Calculated results with some random noise added

alpha-Al2O3, (Ca_Al–Cu_i) defect complex by approximate HSE06 (remark: Ca_Al–Cu_i(+3) may not be converged) → charge-state transition level (3+/2+) referenced to the VBM 0.59 eV